# Learned estimates of DFT results for materials that may not exist (not first-principles results)

When the NiSi₂(111)–ML PtS₂ interface is calculated with ML-r²SCAN+rVV10, the unrelaxed separation energy per unit area is 0.73 J m⁻².
We ran ML-r²SCAN and r²SCAN+rVV10 on K24Sn6Te3As14 in R-3m and found that its static ε_r is 9.8.
When Pd(001) deposited on TiO2-terminated cubic perovskite-type SrTiO₃(001) is calculated with ML-r²SCAN+rVV10 with HSE06 band edges, the Schottky barrier height for electrons is 0.77 eV.
When TiB₂(0001) on top of LiCl(100) is calculated with ML-r²SCAN+rVV10 with HSE06 band edges (remark: this method failed a lab check), the Schottky barrier height for electrons is 2.99 eV.
We ran ML-r²SCAN on a learned potential's paths on Ti vacancy migration in Ti₇Si₃ in Cmme (path: the easiest) and found that its migration barrier E_m is 0.80 eV.
We ran ML-r2SCAN meta-GGA on HfLuF₇ in P2₁/c and found that its predicted E_g is 7.52 eV.
We ran ML-r²SCAN+rVV10 with HSE06 band edges on Au(111) deposited on rock salt-type NaCl(001) and found that its Schottky barrier height for electrons is 3.72 eV.
We ran ML-r2SCAN meta-GGA on Ba₂Si₅N₈ in Cc and found that its static ε_r is 11.2.
When a neutral Si vacancy in Cu2NiSi in P21/m (Si-rich) is calculated with ML-r2SCAN meta-GGA, the formation energy is 1.59 eV.
When InP₀.₉₃₇₅As₀.₀₆₂₅/Al₀.₅Ga₀.₅As₀.₄₃₇₅Sb₀.₅₆₂₅, strained to InAs (110) is calculated with ML-HSE06+SOC (remark: this method failed a lab check), the ΔE_v (first layer relative to the second layer) is -0.53 eV.
When a (010)-oriented TlCs₃Te₂ surface in P2₁/c is calculated with ML-r²SCAN+rVV10, the γ_surf is 0.23 J m⁻².
When PbCsBrCl₂ in P4/mbm is calculated with ML-r²SCAN+rVV10, the effective mass of electrons is 0.29 m₀.
We ran ML-r2SCAN meta-GGA on SrBaGe₂N₄ in C2/c (remark: without LO-TO splitting) and found that its ω_max(Γ) is 820 cm^-1.
When amorphous Fe94H6 at 2.414 g/cm³ is calculated with ML-r²SCAN+rVV10 (remark: a learned potential made the glass), the formation energy per atom (E_form) is 0.27 eV atom⁻¹.
We ran ML-r²SCAN+rVV10 on Al₂Cs₃P₃ in P2₁/m and found that its effective mass of electrons is 0.68 m₀.
We ran ML-r2SCAN meta-GGA on a neutral missing O atom in BiSc₃O₆ in R-3 (O-rich) and found that its formation energy is 4.80 eV.